ML-r²SCAN gives Rh with N in solid solution (600 K) a grain-boundary segregation free energy ΔG_seg of -0.90 eV.
ML-r2SCAN+rVV10 gives amorphous Ge25As21Te35Se19 (remark: a learned potential made the glass) a formation energy per atom of 0.01 eV/atom.